Machine-learning estimates, not calculations

When R-3m PdCoO2(01-12) on I-42d CuGaSe2(101) is calculated with ML-estimated r2SCAN+rVV10 (remark: this method failed a lab check: work of separation), the ideal work of separation is 1.15 J/m2.
When Fm-3m TiN(100) on P4/mmm FePt(001) is calculated with ML-estimated r2SCAN+rVV10, the ideal work of separation is 2.68 J/m2.
We ran ML-estimated r2SCAN+rVV10 on I4/mmm ZrAl3(001) on Pm-3m BaMoO3(100) and found that its ideal work of separation is 3.02 J/m2.
When MgPd(100) (Pm-3m) on top of CoGe2(201) (Cmce) is calculated with ML-estimated r2SCAN+rVV10, the ideal work of separation is 2.72 J/m2.
When Gd2BiO2(101) (I4/mmm) on top of YGa2(10-11) (P6/mmm) is calculated with ML-estimated r2SCAN+rVV10, the ideal work of separation is 1.37 J/m2.
When V(110) in contact with Ta2O5(111) (B-type pentoxide structure) is calculated with ML-estimated r2SCAN+rVV10 (remark: this method failed a lab check: a work of adhesion's change between two substrates), the ideal work of separation is 2.74 J/m2.
When ScAl3(100) (Pm-3m) on top of FeP2(010) (Pnnm) is calculated with ML-estimated r2SCAN+rVV10 (remark: this method failed a lab check: work of separation), the ideal work of separation is 2.22 J/m2.
We ran ML-estimated r2SCAN+rVV10 on PrH2(111) (Fm-3m) on top of ScPO4(100) (I41/amd) (remark: this method failed a lab check: work of separation) and found that its ideal work of separation is 0.95 J/m2.
We ran ML-estimated r2SCAN+rVV10 on GaN(111)B (F-43m) on top of Al5C3N(0001) (P63/mmc) and found that its ideal work of separation is 2.17 J/m2.
We ran ML-estimated r2SCAN+rVV10 on SrNb4O6(001) (P4/mmm) on top of Cs(100) (Im-3m) and found that its ideal work of separation is 1.15 J/m2.
When Pbcn V2C(010) on Im-3m Ta(110) is calculated with ML-estimated r2SCAN+rVV10, the ideal work of separation is 5.28 J/m2.
When PdGe(101) (Pnma) on top of RuO2(110) (P42/mnm) is calculated with ML-estimated r2SCAN+rVV10, the ideal work of separation is 2.01 J/m2.
When Im-3m Li(100) on P2/c ScNbO4(010) is calculated with ML-estimated r2SCAN+rVV10 (remark: this method failed a lab check: work of separation), the ideal work of separation is 1.26 J/m2.
We ran ML-estimated r2SCAN+rVV10 on Cu2WS4(001) (I-42m) on top of SrBi2Ta2O9(100) (Cmc21) and found that its ideal work of separation is 0.3 J/m2.
When I4/mmm TiH2(101) on Fm-3m PbSe(100) is calculated with ML-estimated r2SCAN+rVV10 (remark: this method failed a lab check: work of separation), the ideal work of separation is 0.69 J/m2.
When F-43m ZnS(110) on P2/c LuTaO4(010) is calculated with ML-estimated r2SCAN+rVV10, the ideal work of separation is 0.48 J/m2.
We ran ML-estimated r2SCAN+rVV10 on Co2MnGa(100) (Fm-3m) on top of VIr3(100) (Pm-3m) and found that its ideal work of separation is 5.95 J/m2.
We ran ML-estimated r2SCAN+rVV10 on LaGa2(0001) (P6/mmm) on top of InN(0001)A (P63mc) (remark: this method failed a lab check: work of separation) and found that its ideal work of separation is 2.77 J/m2.
When LuRh2(100) (Fd-3m) on top of MgAg(100) (Pm-3m) is calculated with ML-estimated r2SCAN+rVV10, the ideal work of separation is 2.88 J/m2.
When Hf5Te4(110) (I4/m) on top of Rh(111) (Fm-3m) is calculated with ML-estimated r2SCAN+rVV10, the ideal work of separation is 2.74 J/m2.
We ran ML-estimated r2SCAN+rVV10 on Fm-3m ErSb(100) on Cmmm Ta5B6(010) and found that its ideal work of separation is 2.24 J/m2.
When Co3O4(110) (Fd-3m) on top of InP(110) (F-43m) is calculated with ML-estimated r2SCAN+rVV10, the ideal work of separation is 1.77 J/m2.
When Ti3Al(10-10) (P63/mmc) on top of LaPd3(100) (Pm-3m) is calculated with ML-estimated r2SCAN+rVV10, the ideal work of separation is 4.34 J/m2.
When Pd3Sn(100) (Pm-3m) on top of CaZn2P2(10-11) (P-3m1) is calculated with ML-estimated r2SCAN+rVV10 (remark: this method failed a lab check: work of separation), the ideal work of separation is 2 J/m2.